Estimated by a model fitted to DFT

ML-estimated r2SCAN predicts that diffusing Al interstitials, q = +1 in ZrO2 (P42/nmc) (tetragonal) has a migration barrier of 1.65 eV.